1. monoclinic Bi2AgSe3F (space group P21/m), Se-on-F antisite defect: ML-HSE06 (remark: further charges may be stable) (0/-1) defect level above the top of the valence band 0.2 eV
2. monoclinic Lu2GeO5 (space group C2/c), native Lu interstitial: ML-r2SCAN with HSE06 band edges (remark: further charges may be stable) (0/-1) defect level above the top of the valence band 4.9 eV
3. monoclinic CdCu2SiSe2S2 (space group C2), Co incorporated on the S sublattice: ML-HSE06 (remark: further charges may be stable) (0/-1) defect level above the top of the valence band 1.4 eV
4. RhSbSe (space group P213), F on Se's site: ML-HSE06 (remark: further charges may be stable) (0/-1) defect level above the top of the valence band 1.1 eV
5. Mg4Te3S (space group Pmn21), Li on Mg's site: ML-r2SCAN+rVV10 with HSE06 band edges (remark: further charges may be stable) (0/-1) defect level above the top of the valence band 0.9 eV
6. Ca2Mg3Ti2Cd3N8 (space group C222), Mg on Ca's site: ML-r2SCAN with HSE06 band edges (remark: further charges may be stable) (0/-1) defect level above the top of the valence band 2.7 eV
7. monoclinic gallium niobate (GaNbO4) (space group C2/m), N incorporated on the O sublattice: ML-r2SCAN with HSE06 band edges (remark: further charges may be stable) (0/-1) defect level above the top of the valence band 2.1 eV
8. Tl2SrTi2O6 (space group I4/mmm), F on O's site: ML-HSE06 (remark: further charges may be stable) (0/-1) defect level above the top of the valence band 2.8 eV